| Formula | Symmetry | Method | Absorptive part of the interband relative permittivity at 3 eV |
|---|---|---|---|
| Sn2Ag5Zn12 | R-3m | ML-r2SCAN meta-GGA | 11 |
| tetragonal Mn2TaCu | P4/mmm | ML-r2SCAN meta-GGA | 18 |
| Mo4W4N5 | Pbcn | ML-r2SCAN meta-GGA | 21 |
| tetragonal Ni4PdPt | P4/mmm | ML-r2SCAN meta-GGA | 11 |